Output of a DFT surrogate for known or invented materials (not first-principles results):

amorphous Sb8Ge7As5Se80 by an ML model of a learned potential -> density 4.33 g cm⁻³